1. olivine-type Mg2GeS4, substitutional oxygen on the germanium site: ML-DFT-HSE06 (remark: further charges may be stable) (0/+1) thermodynamic transition level above the valence band edge 1.18 eV
2. aluminum oxide in C2/m, No. 12, substitutional magnesium on the aluminum site: ML-PBE0 (remark: further charges may be stable) (0/+1) thermodynamic transition level above the valence band edge 0.30 eV
3. NaSm3SiS7 in P63, P on Si's site: ML-DFT-HSE06 (remark: further charges may be stable; 4f levels left out) (0/+1) thermodynamic transition level above the valence band edge 2.57 eV
4. zinc tantalate in P42/mnm, No. 136, substitutional tungsten on the tantalum site: ML-DD-RSH-CAM (remark: further charges may be stable) (0/+1) thermodynamic transition level above the valence band edge 3.62 eV
5. LaCu2InO5 in I4/mcm, interstitial O: ML-r2SCAN with HSE06 band edges (remark: further charges may be stable) (0/+1) thermodynamic transition level above the valence band edge 0.54 eV
6. InScAg2O4 in P-3m1, No. 164, substitutional aluminum on the indium site: ML-DFT-HSE06 (remark: further charges may be stable) (0/+1) thermodynamic transition level above the valence band edge 0.03 eV
7. CdCuLaGeSe4 in I-4, No. 82, substitutional fluorine on the selenium site: ML-DD-RSH-CAM (remark: further charges may be stable) (0/+1) thermodynamic transition level above the valence band edge 1.20 eV
8. RuPSe in P21/c, No. 14, substitutional fluorine on the selenium site: ML-r2SCAN with HSE06 band edges (remark: further charges may be stable) (0/+1) thermodynamic transition level above the valence band edge 0.26 eV
9. NaNO in P21/c, No. 14, substitutional fluorine on the oxygen site: ML-DFT-HSE06 (remark: further charges may be stable) (0/+1) thermodynamic transition level above the valence band edge 1.39 eV
10. calcium orthostannate in I4/mmm, No. 139, oxygen vacancy: ML-r2SCAN with HSE06 band edges (remark: further charges may be stable) (0/+1) thermodynamic transition level above the valence band edge 2.84 eV
11. AlGa7O12 in P-1, No. 2, substitutional chlorine on the oxygen site: ML-r2SCAN with HSE06 band edges (remark: further charges may be stable) (0/+1) thermodynamic transition level above the valence band edge 4.36 eV
12. GaInCu2S4 in I-4, No. 82, substitutional tin on the indium site: ML-DFT-HSE06 (remark: further charges may be stable) (0/+1) thermodynamic transition level above the valence band edge 1.33 eV
13. zircon-type yttrium orthovanadate, substitutional molybdenum on the vanadium site: ML-r2SCAN with HSE06 band edges (remark: further charges may be stable) (0/+1) thermodynamic transition level above the valence band edge 3.74 eV
14. Mg4P6N12Se in I-43m, No. 217, native nitrogen interstitial: ML-DFT-HSE06 (remark: further charges may be stable) (0/+1) thermodynamic transition level above the valence band edge 1.74 eV
15. Zn2CdBeTe4 in I-42m, No. 121, substitutional aluminum on the beryllium site: ML-r2SCAN+rVV10 with HSE06 band edges (remark: further charges may be stable) (0/+1) thermodynamic transition level above the valence band edge 2.34 eV
16. BaNiBr2O7 in P-1, interstitial O: ML-DFT-HSE06 (remark: further charges may be stable) (0/+1) thermodynamic transition level above the valence band edge 1.14 eV
17. Sr2BaO3 in P-3m1, No. 164, substitutional gadolinium on the strontium site: ML-r2SCAN with HSE06 band edges (remark: further charges may be stable; 4f levels left out) (0/+1) thermodynamic transition level above the valence band edge 4.13 eV
18. Al24CoB7N32 in P1, No. 1, boron-on-aluminum antisite: ML-r2SCAN with HSE06 band edges (remark: further charges may be stable) (0/+1) thermodynamic transition level above the valence band edge 0.54 eV
19. Mo2SeS3 in P3m1, No. 156, substitutional cobalt on the molybdenum site: ML-DFT-HSE06 (remark: further charges may be stable) (0/+1) thermodynamic transition level above the valence band edge 0.07 eV
20. Tl4HoH2Se2ClO8 in P-1, No. 2, chlorine vacancy: ML-DD-RSH-CAM (remark: further charges may be stable; 4f levels left out) (0/+1) thermodynamic transition level above the valence band edge 3.89 eV
21. Cu3POSe3 in Cm, Cd on Cu's site: ML-DFT-HSE06 (remark: further charges may be stable) (0/+1) thermodynamic transition level above the valence band edge 1.18 eV
22. InLu5S9 in P-1, No. 2, substitutional niobium on the indium site: ML-r2SCAN with HSE06 band edges (remark: further charges may be stable) (0/+1) thermodynamic transition level above the valence band edge 1.49 eV
23. Ba3As4 in Fdd2, No. 43, substitutional carbon on the arsenic site: ML-r2SCAN+rVV10 with HSE06 band edges (remark: further charges may be stable) (0/+1) thermodynamic transition level above the valence band edge 0.59 eV
24. Ge3P4 in P-43m, No. 215, hydrogen interstitial: ML-DFT-HSE06 (remark: further charges may be stable) (0/+1) thermodynamic transition level above the valence band edge 0.75 eV
25. SnAl4Se7 in Pc, No. 7, substitutional antimony on the tin site: ML-DD-RSH-CAM (remark: further charges may be stable) (0/+1) thermodynamic transition level above the valence band edge 2.38 eV
26. ZnCdTe2 in Pmc21, No. 26, native cadmium interstitial: ML-DFT-HSE06 (remark: further charges may be stable) (0/+1) thermodynamic transition level above the valence band edge 1.24 eV
27. Zn3CdS4 in I-42m, No. 121, sulfur-on-zinc antisite: ML-r2SCAN+rVV10 with HSE06 band edges (remark: further charges may be stable) (0/+1) thermodynamic transition level above the valence band edge 0.74 eV
28. lanthanum metaphosphate in P21/m, No. 11, substitutional molybdenum on the phosphorus site: ML-r2SCAN with HSE06 band edges (remark: further charges may be stable) (0/+1) thermodynamic transition level above the valence band edge 3.51 eV
29. Rb2Na4Th3Mo3O18 in Pna21, F on O's site: ML-r2SCAN with HSE06 band edges (remark: further charges may be stable) (0/+1) thermodynamic transition level above the valence band edge 3.42 eV
30. lutetium fluoride in R-3c, No. 167, fluorine vacancy: ML-DFT-HSE06 (remark: further charges may be stable) (0/+1) thermodynamic transition level above the valence band edge 7.29 eV
31. αII-vanadyl phosphate, substitutional chlorine on the oxygen site: ML-DD-RSH-CAM (remark: further charges may be stable) (0/+1) thermodynamic transition level above the valence band edge 1.62 eV
32. NaNdSe2 in R-3m, Mg on Na's site: ML-r2SCAN+rVV10 with HSE06 band edges (remark: further charges may be stable; 4f levels left out) (0/+1) thermodynamic transition level above the valence band edge 2.48 eV